crystal, symmetry, functional, wavelength at the reflectance minimum [nm]
Sc4TiGa10PPd6, R-3m, ML-r2SCAN meta-GGA, 480
Ca2Ni3PtAl4, P-4m2, ML-r2SCAN meta-GGA, 552
Ca2Zn4InGa3, P-4m2, ML-r2SCAN meta-GGA, 581
CeZn12, I4/mmm, ML-r2SCAN meta-GGA, 622
Ge7Ga2, P-4m2, ML-r2SCAN meta-GGA, 519
La6Cu4Pd9Pt12Au, P31m, ML-r2SCAN meta-GGA, 537
GaRh4Te5, Immm, ML-r²SCAN+rVV10, 556
Y2Cd6Ga, P-3m1, ML-r2SCAN meta-GGA, 456
Ba2ZnGa2, C2/m, ML-r2SCAN meta-GGA, 542
ScVIr, P4/nmm, ML-r2SCAN meta-GGA, 428
Cu2Pd, Fd-3m, ML-r2SCAN meta-GGA, 586
KI4O6, P4/mmm, ML-r2SCAN meta-GGA, 504
CaNaSc2S4, P2/m, ML-r2SCAN meta-GGA, 678
CeCaGe3, Cmcm, ML-r2SCAN meta-GGA, 501
Mg2IrAl6, P42/mnm, ML-r2SCAN meta-GGA, 546
RhPtAg, P4/nmm, ML-r2SCAN meta-GGA, 449